The numbers that follow are not calculations or measurements: all are machine-learned estimates of what the specified method would give. Some random noise has been added.

For the Ni(001)/Ta-terminated ε-TaN-type TaN(0001) boundary decorated with chromium at an areal density of 12.9 nm^-2 (remark: this method has passed no lab check, and failed one on pairs that react), we find the ML-predicted r²SCAN+rVV10 film-substrate work of separation (including relaxation, with the impurity remaining on the surface where it is more stable) to be about 5.2 J m-2.
Method: ML-predicted r²SCAN; property: segregation energy (negative when the best interface site is more stable than a site inside the semiconductor); structure: the vanadium interstitial at an interface site in the Ti₅Ge₃/SiGe(110) stack (remark: an idealized interface); value: about -1.7 eV.
Q: What is the ML-predicted HSE E_bind (positive means attraction) for neutral pair from neutral constituents for the complex formed by a vacant S site and an interstitial Cl atom in 2H-molybdenum(IV) sulfide? A: about 4.5 eV.
In the ML-predicted r²SCAN description of an extra aluminum atom between lattice sites at the boundary between SiGe(100) and a film of Yb₃Si₅ (remark: an idealized interface), the interfacial dopant segregation energy is -2.7 eV.
In this work, the pair binding energy (neutral charge states, negative if unbound) for the hydrogen-on-Mo substitution and hydrogen occupying one Mo site on neighbouring sites in single-layer MoTe₂ at the ML-predicted HSE level is about 0.9 eV.
